Rough figures, taken from calculations and perturbed at random

crystal & case & theory & remark & result \\
\hline
TiN & vacancy-assisted diffusion of substitutional P on N sites & approximate r2SCAN & - & 3D migration barrier 3.75 eV \\
4H-SiC & vacancy-assisted diffusion of substitutional N on C sites, +2 charge state, unpaired electrons: 1 & approximate r2SCAN & - & Em in the (0 0 1) plane 4.28 eV \\
Pt & vacancy-assisted diffusion of substitutional Mn on Pt sites & approximate r2SCAN & In r2SCAN the guest polarises the host, so that the supercell has 16 Bohr magnetons at the lowest form, and 8 at the saddle & 3D migration barrier 1.35 eV \\
rutile SnO2 & vacancy-assisted diffusion of substitutional Si on Sn sites, -4 charge state & approximate r2SCAN & - & migration energy barrier along the [0 0 1] direction 2.42 eV \\